Machine-learning estimates, not calculations

## VTc(100)/HfC(100)
estimated r2SCAN+rVV10 results
work of separation: 3.95 J/m²

## AlB2-type YSi2(10-11)/Ti5Al2C3(0001)
estimated r2SCAN+rVV10 results
work of separation: 3.42 J/m²

## TiAl(001)/Sr3As4(110)
estimated r2SCAN+rVV10 results
remark: this method failed a lab check: work of separation
work of separation: 2.58 J/m²

## rhombohedral Ga2O3(01-12)/Sr2Ge(100)
estimated r2SCAN+rVV10 results
work of separation: 1.44 J/m²